1. InAs0.9375P0.0625/In0.75Al0.125Ga0.125As0.75Sb0.25 heterostructure, pseudomorphic on Hg0.0625Zn0.9375Te(001): ML-HSE06 + SOC predicted first layer's gap 0.311 eV
2. GaAs0.125Sb0.875/In0.0625Ga0.9375Sb heterostructure, pseudomorphic on In0.0625Ga0.9375Sb(001): ML-HSE06 + SOC predicted first layer's gap 0.382 eV